# Properties predicted by machine learning for materials that may not exist

With ML-r²SCAN, we obtain for In3Zn4Y2As (P-4m2) a reflectivity at 633 nm of 60.2 %.
Calculations on HgFr2AsF11 (I4/mmm) with ML-HSE yield a predicted band gap with SOC of 3.42 eV.